Machine-learning estimates, not calculations

* 3C-GaP, V_Ga defect with an interstitial K atom as its nearest neighbour: ML-predicted HSE06 (remark: shallow levels aren't counted) thermodynamic charge transition level (0/-1) from the valence band 0.38 eV
* hexagonal GaN, beryllium at a gallium site next to a nitrogen atom at an interstitial site: ML-estimated HSE06 (remark: shallow levels aren't counted) ε(+1/0) above the valence band maximum 1.03 eV
* HfZrO4 (space group Pc), nearest-neighbour pair of W substituting for Hf and interstitial C, an ordered alloy: surrogate HSE06 (remark: shallow levels aren't counted) transition level above valence band (-1/-2) 4.16 eV
* HfO2 (space group Pca21), complex of Li substituting for Hf and Sc on the Hf site: ML-estimated HSE06 (remark: shallow levels aren't counted) transition level above valence band (-1/-2) 1.46 eV
* cubic InP (space group F-43m), substitutional As on the In sublattice paired with a Sn atom occupying an In site: ML-predicted HSE06 (remark: shallow levels aren't counted) transition level for +3/+2 relative to the VBM 0.31 eV
* rhombohedral LaAlO3 (space group R-3c), substitutional Mn on the La sublattice next to Nb at an Al site: ML-estimated HSE06 (remark: shallow levels aren't counted) +2/+1 charge-state transition energy above the VBM 1.76 eV
* wurtzite AlN, Fe_Al-Hf_Al complex: ML-estimated HSE06 (remark: shallow levels aren't counted) position of the +1/0 level above the VBM 2.62 eV
* α-Al2O3, missing O atom beside W in place of one Al atom: ML-HSE06 (remark: shallow levels aren't counted) transition level above valence band (0/-1) 6.08 eV
* β-Si3N4, nearest-neighbour pair of a single P atom replacing Si and the Y_Si substitutional defect: ML-estimated HSE06 (remark: shallow levels aren't counted) transition level above valence band (0/-2) 4.44 eV
* tetragonal SrTiO3 (space group I4/mcm), Se in place of one O atom beside La in place of one Sr atom: ML-predicted HSE06 (remark: shallow levels aren't counted) transition level above valence band (+3/+1) 1.28 eV
* 4H-SiC (space group P63mc), Sn on C's site next to vanadium (V, which isn't a vacancy) on Si's site: ML-predicted HSE06 hybrid DFT (remark: shallow levels aren't counted) transition level above valence band (+2/+1) 0.32 eV
* hexagonal BN, nearest-neighbor pair of O substituting for N and Cu replacing a B atom: ML-HSE06 (remark: shallow levels aren't counted) thermodynamic charge transition level (+1/0) from the valence band 0.28 eV
* rutile SnO2, Si on Sn's site next to Sr on Sn's site: ML-estimated HSE06 (remark: shallow levels aren't counted) +1/0 thermodynamic level (from VBM) 0.58 eV
* monoclinic ZrO2 (space group P21/c), V_Zr defect as a nearest neighbour of substitutional Zn on the Zr site: surrogate HSE06 (remark: shallow levels aren't counted) thermodynamic charge transition level (-2/-4) from the valence band 2.32 eV
* 2H-MoS2 (space group P63/mmc), F on S's site next to interstitial Li: ML-predicted HSE06 (remark: shallow levels aren't counted) +2/+1 level, VBM-referenced 0.15 eV
* silicon, Au on Si's site next to interstitial Ni: surrogate HSE06 (remark: shallow levels aren't counted) +1/0 level relative to the VBM 0.2 eV